ML-r²SCAN with HSE06 band edges predicts that Ti on Al's site in InAlP2 (I-42d) (remark: further charges may be stable) has a (0/-) thermodynamic transition level above the valence band edge of 2.03 eV.
ML-r²SCAN predicts that Ag2 P1 S13 Sb1 W4 (No. 166) has an electronic dielectric constant of 8.5.
ML-r²SCAN+rVV10 predicts that a-La$_{27.7}$B$_{17}$O$_{31.5}$N$_{23.8}$ (remark: a learned potential made the glass) has a density ρ of 5.46 g/cc.
ML-r²SCAN+rVV10 predicts that CrSi2-type NbGe$_2$ (10-10)/rhombohedral RbLuSe$_2$ (10-14) (remark: this method failed a lab check) has a work of separation of 1.01 J/m².
ML-r²SCAN gives O3 Rb14 S42 Se2 Te9 Ti7 (No. 2) an electronic contribution to the dielectric constant from r2SCAN of 5.13.
an ML model of a dielectric-dependent hybrid + spin-orbit coupling predicts that the junction between β-Al$_{0.75}$In$_{0.5}$Ga$_{0.75}$O$_3$ and β-AlIn$_x$Ga$_{1-x}$O$_3$ (x = 0.5) on β-Al$_{1.25}$In$_{0.5}$Ga$_{0.25}$O$_3$(−201) (remark: this method failed a lab check) has a barrier height for electrons going from β-Al$_{0.75}$In$_{0.5}$Ga$_{0.75}$O$_3$ to β-AlIn$_{0.5}$Ga$_{0.5}$O$_3$ of 0.09 eV.
ML-r²SCAN+rVV10 predicts that amorphous Si86Ni14 oxynitride with 11% N (remark: a learned potential made the glass) has a Young's modulus of elasticity of 83 GPa.
ML-r²SCAN+rVV10 gives the (010) surface of Hf4S5 (Pmn21) a WF of 4.21 eV.
ML-r²SCAN+rVV10 gives C$_{18}$H$_{18}$Br$_2$N$_2$O$_2$ (No. 2) an estimated E$_g$ of 2.82 eV.
ML-r²SCAN+rVV10 predicts that Sn3SbTe2 (P-3m1) has a compression modulus of 49.6 GPa.
ML-HSE06, on the structure from r²SCAN predicts that Al1 Ga1 Sb2 (No. 156) has a high-frequency dielectric constant (HSE06) of 11.7.
ML-r²SCAN gives WMo on amorphous Al2O3 (remark: a learned potential made the glass) an unrelaxed W$_{sep}$ of 2.33 J/m².
ML-r²SCAN predicts that neutral V$_{Ta}$ in O1 Ta2 (No. 164) (tantalum chemical potential at its upper limit) has an E$_f$ of 1.33 eV.
an ML model of a dielectric-dependent hybrid + spin-orbit coupling predicts that NaNbO3/PbHf0.5Ti0.5O3 on SrTiO3(001) (remark: this method failed a lab check) has a barrier height for electrons going from NaNbO$_3$ to PbHf$_{0.5}$Ti$_{0.5}$O$_3$ of 0.76 eV.
ML-HSE06 + spin-orbit coupling gives the junction between In$_{0.1875}$Ga$_{0.8125}$As$_{0.1875}$P$_{0.8125}$ and Si on Si(001) (remark: this method failed a lab check) a barrier height for electrons going from In$_{0.1875}$Ga$_{0.8125}$As$_{0.1875}$P$_{0.8125}$ to Si of -0.44 eV.
ML-HSE06 predicts that Rb4MgI6 (Im-3m) has an estimated E$_g$ of 4.20 eV.